Surrogate-model predictions

Calculations on scandium replacing a silicon atom beside a S_Si substitution in silicon with estimated HSE06 yield a fixed-charge binding energy (q = 0) of 1.57 eV.

Calculations on a complex of interstitial H and Mo substituting for Ga at nearest-neighbour separation in monoclinic Ga2O3 with ML-predicted HSE06 yield a stabilization energy of the pair in Mo_Ga(+2) + H_i(+1) → Mo_Ga–H_i(+3) of -0.72 eV.

With ML-predicted HSE06, we obtain for Cd on the Si sublattice and the Sn_Si substitutional defect on neighbouring sites in β-Si3N4 a binding energy of the complex formed via Cd_Si(-1) + Sn_Si(0) → Cd_Si–Sn_Si(-1) of 0.04 eV.

Calculations on Ca on Ge's site next to Si on Ge's site in rutile GeO2 with estimated HSE06 yield a binding energy of the -2 complex of 0.14 eV.

With surrogate HSE, we obtain for a vanadium interstitial defect next to a K interstitial defect in cubic diamond (C) an E_bind (K_i^+1 + vanadium_i^-1 ⇌ (K_i-vanadium_i)^0, positive = bound) of 2.61 eV.

Calculations on Al at a site normally held by Y and one Co atom in an interstitial position side by side in bixbyite Y2O3 with ML-HSE06 yield a defect-pair binding energy for Al_Y(0) + Co_i(-1) → Al_Y–Co_i(-1) of 0.84 eV.

Calculations on a P atom occupying a Hf site next to a N_i interstitial in baddeleyite-type HfO2 with estimated HSE06 yield a binding energy (positive if they attract) (P_Hf(+1) + N_i(+3) → P_Hf–N_i(+4)) of 1.4 eV.

With estimated HSE06, we obtain for lanthanum substituting for silicon next to substitutional phosphorus on the silicon sublattice in zinc-blende SiGe (an ordered alloy) a binding energy of the complex formed via La_Si(-1) + P_Si(+1) → La_Si–P_Si(0) of 0.47 eV.

Calculations on the 1NN complex of Ca on the Al sublattice with the B-on-Al substitution in rhombohedral LaAlO3 in R-3c with surrogate HSE06 yield a binding energy (positive if they attract) (B_Al(+1) + Ca_Al(+1) → B_Al–Ca_Al(+2)) of 0.76 eV.

With estimated HSE06, we obtain for an empty Zr lattice site with the Ba-on-Hf substitution as its nearest neighbour in HfZrO4 in Pc (an ordered alloy) a binding energy (positive if they attract) (between neutral defects) of 2.29 eV.

Calculations on S in place of one N atom beside a F_N substitution in cubic BN with ML-predicted HSE06 yield a neutral-state association energy of 1.75 eV.

With ML-predicted HSE06, we obtain for the Mn_C-S_C pair in 4H-SiC a complex binding energy for total charge -1 of 0.57 eV.

Calculations on the 1NN complex of a single B atom replacing Si with Ni on the Si sublattice in orthorhombic Si2N2O with ML-estimated HSE06 yield a binding energy for all-neutral constituents of 0.88 eV.

Calculations on Ga on Zn's site next to a vacancy of Zn in zinc-blende ZnSe with surrogate HSE06 yield a binding energy (positive if they attract) (Fermi level at mid-gap) of 0.88 eV.

Calculations on sulfur substituting for oxygen next to tin on the aluminum site in α-Al2O3 with ML-estimated HSE06 yield a pair binding energy for a Fermi level at the conduction band's bottom of 0.58 eV.

Calculations on a H interstitial beside Zr in place of one Sn atom in rutile SnO2 in P42/mnm with ML-predicted HSE06 yield a binding energy, neutral complex from neutral partners of 0.16 eV.